Surrogate-model predictions

{"compound": "FeNi3 (100) covered by YGe3 (010)", "method": "ML-estimated r2SCAN+rVV10", "work of separation per unit area [J/m^2]": 4.07}
{"compound": "Pd7Se4 (010) covered by Zr2Se (100)", "method": "ML-estimated r2SCAN+rVV10", "work of separation per unit area [J/m^2]": 2.36}
{"compound": "TbHg (111) covered by Co2AlSi2 (11-20)", "method": "ML-estimated r2SCAN+rVV10", "work of separation per unit area [J/m^2]": 2.47}
{"compound": "SrS (100) covered by Ca4Bi2O (001)", "method": "ML-estimated r2SCAN+rVV10", "work of separation per unit area [J/m^2]": 0.41}